Surrogate-model predictions

Calculations on a tetragonal Co2B(211)/cubic La(100) junction with surrogate r2SCAN+rVV10 yield an interface separation energy of 3.78 J/m².
With surrogate r2SCAN+rVV10, we obtain for an orthorhombic Ba3P4(010)/cubic BaS(100) junction an interface separation energy of 0.47 J/m².
With surrogate r2SCAN+rVV10, we obtain for a cubic SrF2(110)/cubic CsHgF3(110) junction an interface separation energy of 0.52 J/m².
Calculations on a tetragonal Ta2Si(112)/zinc-blende ZnTe(111)B junction with surrogate r2SCAN+rVV10 (remark: this method failed a lab check: work of separation) yield an interface separation energy of 1.68 J/m².
With surrogate r2SCAN+rVV10, we obtain for a tetragonal TiSb2(110)/hexagonal AlN(11-20) junction (remark: this method failed a lab check: work of separation) an interface separation energy of 1.11 J/m².
With surrogate r2SCAN+rVV10, we obtain for a CsCl-type NdHg(100)/tetragonal Cu2CdGeSe4(001) junction (remark: this method failed a lab check: work of separation) an interface separation energy of 2.48 J/m².
Calculations on a half-Heusler LiAlGe(110)/hexagonal BaAgSb(10-10) junction with surrogate r2SCAN+rVV10 yield an interface separation energy of 0.78 J/m².
Calculations on a hexagonal FeSn(20-21)/fcc Co(111) junction with surrogate r2SCAN+rVV10 yield an interface separation energy of 3.06 J/m².
Calculations on an orthorhombic SrHfO3(010)/cubic TlBr(110) junction with surrogate r2SCAN+rVV10 yield an interface separation energy of 0.76 J/m².
With surrogate r2SCAN+rVV10, we obtain for 4H SiC(0001)A on P42/nmc HfO2(101) an interface separation energy of 2.35 J/m².
Calculations on Pnma NiGe(001) on Fm-3m SrO(100) with surrogate r2SCAN+rVV10 (remark: this method failed a lab check: work of separation) yield an interface separation energy of 0.91 J/m².
With surrogate r2SCAN+rVV10, we obtain for an orthorhombic AuSn4(010)/hexagonal Hf(0001) junction an interface separation energy of 2.99 J/m².
With surrogate r2SCAN+rVV10, we obtain for P6/mmm YbSi2(11-20) on P63/mmc Co(10-10) an interface separation energy of 3.1 J/m².
Calculations on an orthorhombic SrV2O6(100)/monoclinic NdCuS2(001) junction with surrogate r2SCAN+rVV10 yield an interface separation energy of 0.73 J/m².
Calculations on Fm-3m LuS(100) on P-1 CaGe2O5(010) with surrogate r2SCAN+rVV10 (remark: this method failed a lab check: work of separation) yield an interface separation energy of 1.22 J/m².
Calculations on a bcc Cs(100)/trigonal Sc2C(0001) junction with surrogate r2SCAN+rVV10 yield an interface separation energy of 0.64 J/m².
With surrogate r2SCAN+rVV10, we obtain for P4/mmm CuAu(110) on P-3m1 Mg3Sb2(10-11) (remark: this method failed a lab check: work of separation) an interface separation energy of 1.35 J/m².
With surrogate r2SCAN+rVV10, we obtain for a tetragonal ZrS(001)/cubic AlP(100) junction (remark: this method failed a lab check: work of separation) an interface separation energy of 0.46 J/m².
Calculations on a tetragonal SnO(001)/rhombohedral NaHoS2(10-14) junction with surrogate r2SCAN+rVV10 yield an interface separation energy of 0.44 J/m².
Calculations on P6/mmm NbAu2(11-20) on P63/mmc Cd(0001) with surrogate r2SCAN+rVV10 yield an interface separation energy of 2.27 J/m².
With surrogate r2SCAN+rVV10, we obtain for a hexagonal WC(10-10)/cubic K2SiF6(111) junction (remark: this method failed a lab check: work of separation) an interface separation energy of 0.32 J/m².
Calculations on P63/mmc Hf(10-10) on Fm-3m NdS(100) with surrogate r2SCAN+rVV10 yield an interface separation energy of 1.82 J/m².
With surrogate r2SCAN+rVV10, we obtain for an orthorhombic P(010)/trigonal SrMg2As2(0001) junction an interface separation energy of 0.57 J/m².
Calculations on LiF(001) covered by Na(110) with surrogate r2SCAN+rVV10 (remark: this method failed a lab check: a work of adhesion's change between two substrates) yield a work of interfacial separation per unit area of 0.21 J/m².